Crystal	Space group	Functional	Enthalpy of formation [eV per atom]
triclinic Ca<sub>6</sub>Ge<sub>3</sub>O<sub>13</sub>H<sub>2</sub>	P-1, #2	ML-DFT (r2SCAN)	-2.58